amorphous Si60Rh38Mg2 oxynitride with 40% N
functional: an ML model of a learned potential
specific mass: 3.51 g cm⁻³

glassy 90.8SiO2·7.1SrO·2Ta2O5
functional: an ML model of a learned potential
specific mass: 2.57 g cm⁻³

glassy Si0.87Ti0.07Mg0.06O1.435N0.337
functional: an ML model of a learned potential
specific mass: 2.47 g cm⁻³

glassy As15Sb12Te73
functional: an ML model of a learned potential
specific mass: 5.84 g cm⁻³